* melt-quenched amorphous Ge15As54Se31 (at.%): ML-r2SCAN+D3 (remark: a learned potential made the glass) estimated bandgap without tail states 1.41 eV